Surrogate-model predictions

| formula | space group | system | method | remark | result |
|---|---|---|---|---|---|
| diamond cubic silicon | No. 227 | Vac_Si-N_i pair | ML-HSE06 | - | binding energy (neutral defects, positive means attraction) 2.83 eV |
| hexagonal lanthanum oxide | No. 164 | Si_La-N_i pair | ML-estimated HSE06 | - | binding energy (Si_La[+] + N_i[+] ⇌ (Si_La-N_i)[2+], positive means attraction) 0.67 eV |
| β-silicon nitride | No. 176 | Mn_i-O_i pair | ML-estimated HSE06 | - | binding energy (Mn_i[+] + O_i[−] ⇌ (Mn_i-O_i)[0], positive means attraction) 2.78 eV |
| ordered Hf0.5Zr0.5O2 | No. 7 | Mg_Hf-Vac_Hf pair, atomically ordered alloy | ML-HSE06 | - | binding energy (Mg_Hf[2−] + Vac_Hf[0] ⇌ (Mg_Hf-Vac_Hf)[2−], positive means attraction) 0.75 eV |
| tetragonal SrTiO3 | I4/mcm | Fe on Sr's site next to a vacancy of Sr | estimated HSE06 | shallow levels aren't counted | charge-state transition level (2−/3−) under the CBM 0.32 eV |
| cuprous oxide (Cu2O) | No. 224 | Mn_Cu-Mn_i pair | ML-estimated HSE06 | shallow levels aren't counted | charge-state transition level (+/0) referenced to the VBM 1.52 eV |
| cubic gallium arsenide | - | F_As-In_Ga pair | ML-estimated HSE06 | - | binding energy (F_As[2−] + In_Ga[0] ⇌ (F_As-In_Ga)[2−], positive means attraction) 0.62 eV |
| HfSiO4 | I41/amd | P on Si's site next to interstitial C | ML-predicted HSE06 | - | binding energy (P_Si[+] + C_i[2+] ⇌ (P_Si-C_i)[3+], positive means attraction) -0.3 eV |
| fluorite CeO2 | - | Ge on Ce's site next to interstitial H | ML-HSE06 | - | binding energy (Ge_Ce[2−] + H_i[+] ⇌ (Ge_Ce-H_i)[−], positive means attraction) 1.01 eV |
| zinc-blende gallium phosphide | - | N_i diffusion, +1 charge state | ML-estimated r2SCAN | - | migration barrier 1.48 eV |
| HfO2 | Pca21 | Be on Hf's site next to Te on O's site | ML-predicted HSE06 | - | binding energy (neutral defects, positive means attraction) 4.33 eV |
| IGZO (InGaZnO4) | No. 10 | Cd_Ga-In_i pair, atomically ordered alloy | estimated HSE06 | - | binding energy (neutral defects, positive means attraction) 3.16 eV |
| α-alumina | - | Cl_O-Nb_Al pair | ML-predicted HSE06 | - | binding energy (Cl_O[+] + Nb_Al[+] ⇌ (Cl_O-Nb_Al)[2+], positive means attraction) -0.24 eV |
| alpha-quartz germanium dioxide | - | Sn_Ge-Ti_Ge pair | estimated HSE06 | shallow levels aren't counted | charge-state transition level (+/0) referenced to the VBM 0.44 eV |
| ZnO | P63mc | As migration by the interstitial mechanism, wurtzite, charge +5 | surrogate r2SCAN | - | migration barrier 1.76 eV |
| 4H-silicon carbide | - | O_i diffusion, +2 charge state | ML-predicted r2SCAN | - | migration barrier 2.94 eV |
| Ga2O3 | C2/m | Ag migration by the interstitial mechanism, β-phase, charge +2 | ML-HSE06 | - | migration barrier 0.33 eV |
| zinc-blende ZnSe | - | Ti_i diffusion, +1 charge state | estimated r2SCAN | - | migration barrier 1.27 eV |
| Au | Fm-3m | F migration by the interstitial mechanism, fcc | ML-estimated r2SCAN | - | migration barrier 0.35 eV |
| rutile SnO2 | P42/mnm | N on O's site next to interstitial vanadium (V, which isn't a vacancy) | ML-predicted HSE06 | - | binding energy (N_O[0] + vanadium_i[3+] ⇌ (N_O-vanadium_i)[3+], positive means attraction) 0.43 eV |
| rhombohedral yttrium oxyfluoride | - | Vac_Y-mediated Sb_Y diffusion, -1 charge state | ML-predicted HSE06 | - | migration barrier 3.35 eV |
| 2H-aluminum nitride | - | Ga_Al-W_Al pair | ML-estimated HSE06 | - | binding energy (Fermi level in the middle of the gap, positive means attraction) -0.04 eV |
| magnesium oxide (MgO) | No. 225 | Ge_Mg-S_O pair | estimated HSE06 | - | binding energy (Ge_Mg[2+] + S_O[0] ⇌ (Ge_Mg-S_O)[2+], positive means attraction) 0.69 eV |
| rutile titanium dioxide | No. 136 | Si on the Ti site next to vanadium in an interstitial position | ML-predicted HSE06 | shallow levels aren't counted | charge-state transition level (2+/+) referenced to the VBM 2.69 eV |